Learned estimates of DFT results (not simulated directly).

At the ML-DFT-PBEsol level, Dy3BSb3Te9S (P2/m) shows a modulus of rigidity (G) of 14.9 GPa.
According to ML-r2SCAN+rVV10, TaVO5 (Pnma) has a modulus of rigidity (G) of 46.4 GPa.
According to ML-r2SCAN+rVV10, MnNbC2 (R-3m) has a modulus of rigidity (G) of 172 GPa.
According to ML-DFT (r2SCAN), Rh2PbC (P63/mmc) has a modulus of rigidity (G) of 52 GPa.
At the ML-DFT (r2SCAN) level, Cu4CoIn3Te8 (P-4) shows a modulus of rigidity (G) of 20.0 GPa.
According to ML-DFT (r2SCAN), Y3CaAg8 (R3m) has a modulus of rigidity (G) of 27.7 GPa.
According to ML-r2SCAN+U, AgNi2Fe2Al2KO12 (R3) has a modulus of rigidity (G) of 70 GPa.
At the ML-DFT-PBEsol level, CrB2 (chromium boride) (P6/mmm) shows a modulus of rigidity (G) of 189 GPa.
At the ML-r2SCAN+U+rVV10 level, CsUBr5 (cesium uranium bromide) (C2/c) shows a modulus of rigidity (G) of 5.8 GPa.
At the ML-DFT (r2SCAN) level, SrMo6S16 (strontium molybdenum sulfide) (Amm2) shows a modulus of rigidity (G) of 14.1 GPa.
At the ML-r2SCAN+rVV10 level, In2Sb5Se9S5 (P312) shows a modulus of rigidity (G) of 13.3 GPa.
At the ML-DFT (r2SCAN) level, Sc8Si11 (Imm2) shows a modulus of rigidity (G) of 68 GPa.
According to ML-DFT (r2SCAN), intermetallic NpAu4 (I4/m) has a modulus of rigidity (G) of 24.1 GPa.
At the ML-DFT-PBEsol level, SrZr2N3 (strontium zirconium nitride) (P-3m1) shows a modulus of rigidity (G) of 135 GPa.
According to ML-DFT (r2SCAN), Sc2NbN3 (scandium niobium nitride) (P63/mmc) has a modulus of rigidity (G) of 192 GPa.
At the ML-DFT (r2SCAN) level, Sr2BiTe (P-6m2) shows a modulus of rigidity (G) of 17.0 GPa.